* amorphous Ta86Ge9Si5 oxide: ML-r2SCAN with HSE06's shift (remark: a learned potential made the glass; this method failed a lab check) predicted Tauc gap 4.75 eV